ML-DFT (r2SCAN) predicts that Co2NiGaSn2 (space group Cmmm) has a formation energy E_f calculated with spin–orbit coupling (SOC) of -0.06 eV per atom.

ML-r2SCAN+rVV10 predicts that NaBaMg2Cl7 (space group C2/c) has a formation energy E_f calculated with spin–orbit coupling (SOC) of -2.39 eV per atom.